Surrogate-model predictions

The C$_\text{Al}$-Si$_\text{Al}$ associate in theta-Al$_{2}$O$_{3}$ was studied in estimated HSE (remark: shallow levels aren't counted), where its transition level above valence band (+1/0) equals 4.19 eV.